# Values estimated by a neural network for possibly hypothetical materials (not calculations)

Task: estimate the ML-r²SCAN result for a-Fe-Co-Ge-Nb (23 at.% Co, 17 at.% Ge and 11 at.% Nb, balance Fe) (remark: a learned potential made the glass).
Answer: density ρ 8.17 g/cc

Task: estimate the ML-HSE result for interstitial H in LaVO4 (I41/amd) (remark: further charges may be stable).
Answer: (+1/0) CTL above the VBM 3.29 eV